Values estimated by a neural network for materials that may not exist (not calculations).

crystal & symmetry & system & method & remark & transition level ε(0/+) measured down from the CBM [eV] \\
\hline
Cu2HgPSeS3 & Cm & As on S's site & ML-HSE06 & further charges may be stable & 1.29 \\
BaW$_{2}$TeO$_{9}$ & #4 & H interstitial defect & ML-r2SCAN with HSE06 band edges & further charges may be stable & 1.15 \\
antimony(III) phosphate & #11 & Sn-for-Sb substitution & ML-r2SCAN+rVV10 with HSE06 band edges & further charges may be stable & 3.84 \\
Ca$_{5}$Ga$_{2}$As$_{6}$ & #55 & Te-for-As substitution & ML-r2SCAN with HSE06 band edges & further charges may be stable & 0.09 \\
Na$_{4}$ZnAs$_{2}$ & #166 & antisite As on the Zn sublattice & ML-HSE06 & further charges may be stable & 0.81 \\
ZnB2C2 & Cmce & Li_{Zn} defect & ML-r2SCAN with HSE06 band edges & further charges may be stable & 1.88 \\
SrSiN$_{2}$ & #14 & La-for-Sr substitution & ML-HSE06 & further charges may be stable & 0.64 \\
Ca2SeS & P-4m2 & interstitial S & ML-HSE06 & further charges may be stable & 3.39 \\
hexagonal samarium(III) oxide & #164 & vanadium-for-Sm substitution & ML-HSE06 & further charges may be stable; 4f levels left out & 2.79 \\
Cd$_{2}$SnSiP$_{4}$ & #82 & In-for-Cd substitution & ML-HSE06 & further charges may be stable & 0.00 \\
SmAlSiO & #186 & O monovacancy & ML-HSE06 & further charges may be stable; 4f levels left out & 0.62 \\
CuHoO$_{2}$ & #194 & O self-interstitial & ML-HSE06 & further charges may be stable; 4f levels left out & 3.04 \\
orthorhombic dicalcium stannide & - & Li interstitial defect & ML-r2SCAN with HSE06 band edges & further charges may be stable & 0.03 \\
KCuFe2S4 & Cc & Ce on K's site & ML-HSE06 & further charges may be stable & 0.52 \\
hafnium molybdate & #163 & Nb-for-Hf substitution & ML-HSE06 & further charges may be stable & 1.13 \\
Al$_{4}$C$_{2}$SeS & #82 & F-for-Se substitution & ML-HSE06 & further charges may be stable & 0.06 \\